| crystal | space group | theory | imaginary part of the dielectric function at 633 nm |
|---|---|---|---|
| InSn3Ge2Te8 | R-3m | ML-r²SCAN+rVV10 | 19.0 |
| NbPd5Ga | P4/mmm | ML-r²SCAN | 40.3 |
| Ca8La28Ga8Fe7Ag16 | Cccm | ML-r²SCAN | 16.8 |
| La6NiIr2 | P2_1/c | ML-r²SCAN | 15.5 |
| Sr2PdAsN | P4/mmm | ML-r²SCAN+rVV10 | 4.9 |
| ZnTi2N3 | R3m | ML-r²SCAN | 4.3 |
| ThPt2Ge2 | P4/nmm | ML-r²SCAN | 17.2 |
| FeTc5Se2O10 | C2/m | ML-r²SCAN+rVV10 | 7.3 |
| Hf5Ge4 | Pnma | ML-r²SCAN | 19.0 |
| Y2TiPt3Ge4 | P-4m2 | ML-r²SCAN | 20.5 |
| In3HfAl12 | P4/mmm | ML-r²SCAN | 35.3 |
| Ti4Zn3Cr4Rh4 | Immm | ML-r²SCAN | 28.0 |
| Ag4Pd12Ta | Im-3m | ML-r²SCAN | 21.5 |
| Zr4NbAg5Sn2 | Aem2 | ML-r²SCAN | 22.4 |
| La3Ir2Pt2Ge4 | Immm | ML-r²SCAN | 13.3 |
| BaNiGa | C2/m | ML-r²SCAN+rVV10 | 12.1 |
| YScSiAsRh4W2 | P2/m | ML-r²SCAN | 23.5 |
| LaSc5Sb6 | C2/m | ML-r²SCAN+rVV10 | 14.8 |
| Ti4Fe15Si2Bi | P-4 | ML-r²SCAN | 26.6 |
| Ba2P | R-3m | ML-r²SCAN+rVV10 | 2.5 |
| Ga4GePd4Rh2 | C2/m | ML-r²SCAN | 18.2 |
| MgPtSi | I4mm | ML-r²SCAN | 19.1 |
| Ba4CaMg2 | R-3m | ML-r²SCAN | 7.0 |
| Y6Mn5Sn2Bi10Pb | P3m1 | ML-r²SCAN+rVV10 | 19.3 |